GaLi5S4 (P21/m)
functional: ML-HSE06
estimated VBM–CBM gap: 3.96 eV

Ta2Ba3O7 (I4/mmm)
functional: ML-HSE06
estimated VBM–CBM gap: 0.00 eV

ZnMgBaO3 (Cmcm)
functional: ML-HSE06
estimated VBM–CBM gap: 4.15 eV

Hf4Cu3MnO12 (P-1)
functional: ML-HSE06
estimated VBM–CBM gap: 2.29 eV

RuMg2La4Ba2O12 (P4/nmm)
functional: ML-HSE06
estimated VBM–CBM gap: 1.57 eV

cubic double perovskite MoZnSr2O6
functional: ML-GW (G0W0 from r²SCAN)
estimated VBM–CBM gap: 3.78 eV

UMnSr2O6 (P21/c)
functional: ML-GW (G0W0 from HSE06)
estimated VBM–CBM gap: 2.92 eV

AuAgGa8Zn6Y4 (P-4m2)
functional: ML-HSE06
estimated VBM–CBM gap: 0.00 eV

AlRbP (P-3m1)
functional: ML-HSE06
estimated VBM–CBM gap: 0.00 eV

Sb2Ge4Te7 (R-3m)
functional: ML-HSE06
estimated VBM–CBM gap: 0.36 eV

PbRbAt3 (R3c)
functional: ML-HSE06
estimated VBM–CBM gap: 2.08 eV

RhPd3As4 (Pm)
functional: ML-HSE06
estimated VBM–CBM gap: 0.00 eV

NpCsBS4 (Pbca)
functional: ML-HSE06
estimated VBM–CBM gap: 2.27 eV

TaNa3Se2S2 (Fmm2)
functional: ML-HSE06
estimated VBM–CBM gap: 2.96 eV

Mn4Co8O11 (Cm)
functional: ML-HSE06
estimated VBM–CBM gap: 2.15 eV

Ba9La5As8ClO34 (P1)
functional: ML-HSE06
estimated VBM–CBM gap: 5.30 eV

Au4AgI3Br2 (C2221)
functional: ML-HSEsol
estimated VBM–CBM gap: 2.70 eV

CdV2RbGe2F18 (Imma)
functional: ML-HSE06
estimated VBM–CBM gap: 3.31 eV

TlNb24KC12O12 (R3)
functional: ML-HSE06
estimated VBM–CBM gap: 0.00 eV

RbNaScRhS4 (R-3m)
functional: ML-GW (G0W0 from r²SCAN)
estimated VBM–CBM gap: 2.27 eV

AuFrBr2Cl (I4/mmm)
functional: ML-HSE06+D3
estimated VBM–CBM gap: 0.88 eV

PdRuS4 (P21/c)
functional: ML-HSE06
estimated VBM–CBM gap: 0.25 eV

Hg2Sc2RbCs3Br12 (Fm-3m)
functional: ML-HSE06
estimated VBM–CBM gap: 2.00 eV

SrFe4O7 (P21/m)
functional: ML-HSE06
estimated VBM–CBM gap: 3.50 eV

Hg3Ga2F12 (R-3)
functional: ML-GW (G0W0 from r²SCAN)
estimated VBM–CBM gap: 4.84 eV

Sc2MoIrO8 (Cmmm)
functional: ML-HSE06
estimated VBM–CBM gap: 1.10 eV

Al9Nb2Sc2Y3O24 (Ia-3d)
functional: ML-HSE06
estimated VBM–CBM gap: 1.91 eV

Cd(IO3)2 (P212121)
functional: ML-HSE06
estimated VBM–CBM gap: 4.74 eV

ZnLi2SiSe2S2 (I-42m)
functional: ML-HSE06
estimated VBM–CBM gap: 3.47 eV

Pu4Se7S (C2)
functional: ML-HSE06
estimated VBM–CBM gap: 0.00 eV

InSmBa3S6 (R-3c)
functional: ML-HSE06
remark: 4f levels left out
estimated VBM–CBM gap: 3.28 eV

Au7InMg11Sr7Ba (P-1)
functional: ML-HSE06
estimated VBM–CBM gap: 0.00 eV